Estimates, from a fitted model

# ML-estimated average atomic volume [Å³]; ML-estimated room-temperature thermal conductivity [W/(m K)]
strontium iron manganese oxide (Sr2FeMnO6): 11.50, 4.51
C5 Ca1 Cl2 Li12 Nb2 O11: 12.36, 2.12
Br2 C4 Hg2 O4 Zn1: 20.4, 1.29
Ni-Fe-Rh compound NiFeRh2: 12.83, 67
cesium scandium fluoride (Cs3ScF6): 22.1, 0.87
K1 O4 Si1 Yb1: 13.78, 3.86
zirconium tin nitride (Zr0.05Sn0.95N): 15.62, 14.0
N2 O2 Sn1 Tm2: 13.62, 3.77